Surrogate-model predictions

When the hexagonal Pm (0001)/orthorhombic YSi (010) interface is calculated with surrogate r2SCAN+rVV10, the ideal work of separation (W_sep) is 1.75 J m-2. When Os (0001)/C49-structured ZrSi2 (001) is calculated with surrogate r2SCAN+rVV10 (remark: this method has passed no lab check, and failed one on pairs that react), the separation work is 4.07 J m-2. When P4/mmm PdHg(101) on Pnma NiSi(001) is calculated with surrogate r2SCAN+rVV10, the ideal work of separation (W_sep) is 2.47 J m-2. When Nb (110)/zircon-structured HfSiO4 (100) is calculated with surrogate r2SCAN+rVV10 (remark: this method failed a lab check: a work of adhesion's change between two substrates), the separation work is 1.52 J m-2. We ran surrogate r2SCAN+rVV10 on the cubic Ca (100)/cubic ZnS (100) interface (remark: this method failed a lab check: work of separation) and found that its ideal work of separation (W_sep) is 2.67 J m-2. When Ibam SiSe2(110) on P63/mmc YCuO2(11-22) is calculated with surrogate r2SCAN+rVV10, the ideal work of separation (W_sep) is 0.53 J m-2. We ran surrogate r2SCAN+rVV10 on Cmcm ZrGe2(021) on Pnma Ni2Si(101) and found that its ideal work of separation (W_sep) is 2.74 J m-2. We ran surrogate r2SCAN+rVV10 on the tetragonal V5Si3 (110)/tetragonal Zr2Ni (110) interface and found that its ideal work of separation (W_sep) is 4.06 J m-2.